Rough figures, taken from calculations and perturbed at random.

For In₀.₅Al₀.₅As on InP(001) with F incorporated interstitially at the interface (1.43·10¹⁴ at./cm²), the approximate DFT-r2SCAN energy difference, bulk interstitial in In₀.₅Al₀.₅As minus principal interface site is about 0.0 eV.
Here the metastable donor ionization energy (+/0) for the point defect Fᵢ in zinc-blende SiGe (alloy in an ordered configuration) (remark: F_i(+1) can rearrange into a lower defect; F_i can rearrange into a lower defect) is given by approximate DFT-HSE06 as about 0.2 eV.
Approximate DFT-r2SCAN | Fe substituting for Al or In at the In₀.₅Al₀.₅As/InP(001) interface (1.43·10¹⁴ at./cm²) | energy on the In site in the first atomic layer of InP relative to the main interface site | about 0.00 eV
Method: approximate DFT-HSE06; property: (2+/+) charge transition level below the CBM; structure: the point defect Mg_{Al} in rhombohedral LAO (R3̄c, No. 167); value: about 5.12 eV.
Our approximate DFT-r2SCAN estimate of the lowest calculated energy vs. the NN pair (charge 0, separation 4.57 Å) for F on O's site next to N on O's site in cubic Y2O3 (Ia-3) is 0.0 eV.
For reference, the approximate DFT-r2SCAN upper-bound estimate of the (2 0 1̄) in-plane migration energy barrier for Na migration by the interstitial mechanism in Ga2O3 (C2/m, β-phase, charge +1) is about 1.76 eV.
Entry for a MoSi₂(110) contact to single-layer BiOBr: approximate r2SCAN+rVV10 unrelaxed work of separation W_sep = about 0.70 J m-2.
Our approximate HSE06 with spin–orbit coupling estimate of the Ec(In₀.₃₁₂₅Ga₀.₆₈₇₅P₀.₈₇₅Sb₀.₁₂₅) - Ec(Cd₀.₂₅Mg₀.₇₅S) for the CdₓMg₁₋ₓS (x = 0.25)/In₀.₃₁₂₅Ga₀.₆₈₇₅P₀.₈₇₅Sb₀.₁₂₅ heterojunction, coherently strained to (110)-oriented Ge (remark: this method failed a lab check: barrier for electrons) is about 0.23 eV.
Q: What is the approximate r2SCAN+rVV10 work of separation for the Ti₂AlC(0001)/TaB₂(0001) interface? A: about 7.39 J m-2.
Turning to diffusion of the Pt_{Ni}-Vac_{Ni} complex in fcc nickel, the approximate DFT-r2SCAN highest transition state energy for dopant hopping amounts to 0.59 eV.
With the approximate DFT-HSE06 functional, the energy of an interstitial in Si away from the interface, relative to the main interface site for Na_i at the Si/Si₀.₇₅Ge₀.₂₅(001) heterointerface (1.66·10¹⁴ at./cm²) (remark: the alloy is an ordered stand-in) works out to 0.1 eV.
The Ec(SiC) - Ec(Ga₂O₃) obtained with approximate r2SCAN+rVV10 with HSE06 band edges for the 4H SiC(112̄0)/rhombohedral Ga₂O₃(011̄2) interface is 1.48 eV.
Density functional theory with approximate HSE06 with spin–orbit coupling puts the Ev(In₀.₀₆₂₅Ga₀.₉₃₇₅Sb) - Ev(In₀.₃₇₅Al₀.₆₂₅As₀.₄₃₇₅Sb₀.₅₆₂₅) for the InₓGa₁₋ₓSb (x = 0.0625)/In₀.₃₇₅Al₀.₆₂₅As₀.₄₃₇₅Sb₀.₅₆₂₅ heterojunction, coherently strained to (001)-oriented GaSb at about 0.5 eV.
The approximate DFT-r2SCAN result for the solute-vacancy binding energy (positive = attractive) of diffusion of the Pd_{Mo}-Vac_{Mo} complex in bcc molybdenum is 0.57 eV.
What does approximate r2SCAN+rVV10 with HSE06 band edges give for the Ec(AlGa₃N₄) - Ec(InI) of the AlGa₃N₄(010) [wurtzite (11-20)]/InI(010) interface? 0.45 eV.
Approximate r2SCAN (VASP, unrelaxed, k points: 4) predicts the change in n-type Schottky barrier height for substitutional As on Ge site 3 of plane 2, with 1 Ge and 3 Si nearest neighbors, in sample 3 of an amorphous Ti₀.₃₃(Si,Ge)0.67 contact to Si₀.₅Ge₀.₅ to be -0.61 eV.
Using approximate DFT-r2SCAN, we find that the highest transition state energy for dopant hopping for Ti migration by the vacancy mechanism in HfO2 (P21/c, monoclinic, on Hf's site, paired with a vacancy of Hf, charge -4) is 2.41 eV.
The EF − Ev at the interface for VPt on Si(001) (remark: this method failed its lab check), according to approximate r2SCAN with HSE06 band edges, is about 0.92 eV.
